Estimates, from a fitted model

Columns: ML-estimated energy gap [eV]; ML-estimated ε_∞; ML-estimated room-temperature thermal conductivity [W m⁻¹ K⁻¹]
Cs0.1K1.9SeBr6 = 2.07 4.6 0.56
AgSbSeTe = 0.37 26 0.76
La2AlCoO6 = 2.16 4.9 4.74
InP0.9Sb0.1 = 1.12 10 14.0
BaGa2SnS6 = 2.88 5.2 0.91
Be3Yb2Ge6O18 = 4.19 2.9 5.0
La3InSe6 = 1.46 8 0.81
Cs1.9Rb0.1WI6 = 0.97 5.0 0.55